Estimates, from a fitted model

# ML-estimated Debye temperature θ_D [K]; ML-estimated formation enthalpy [eV/atom]; ML-estimated highest zone-centre phonon frequency [cm⁻¹]
Ba0.8Ce0.2Pb3, 132, -0.48, 126
Ca4Zr3Sb3, 259, -0.85, 240
HfZrHC4N2, 413, -0.60, 2319
AuBa3As3O12, 269, -2.13, 934
La2Fe5B4, 431, -0.34, 595
AuSi, 233, -0.05, 361
PtAlEr, 231, -1.17, 299
Sr4Al2Pd7Rh, 238, -0.68, 283
Mg2.99La0.01P2 [P-3m1, no. 164], 439, -0.84, 365
LaSiRh, 210, -1.00, 353
Al3Cr7 [I-43m, no. 217], 599, -0.11, 370
LaSr0.1Ca0.9NiO4, 432, -2.73, 660
SnRhN, 355, -0.14, 537
RbInSe0.6O1.4 [C2/c, no. 15], 216, -1.59, 612
Co2KB2, 382, -0.13, 801
Er0.9Tm0.1As, 292, -1.59, 204
ReTe3 [P-6m2, no. 187], 159, -0.09, 217
Au2NbB2, 300, -0.24, 756
NbIr2Ge2, 239, -0.41, 312
TlGaLi2, 216, -0.28, 342
BaAlPd2, 189, -0.73, 272
Pt4Ca3Sb4, 200, -0.92, 204
C0.06N0.94, 164, 0.56, 3213
MgZrCl6, 220, -2.14, 378
NiCoCaAs2, 284, -0.65, 266
Mo0.72Hf0.28, 367, -0.11, 286
LaSb1.8Bi10.2Os4, 186, -0.07, 187
Mg2TlS2, 240, -1.24, 356
W5OB2, 399, -0.43, 664
Mg4STe3, 218, -1.21, 323
Br2O7, 207, 0.10, 1055
BiK, 127, -0.44, 132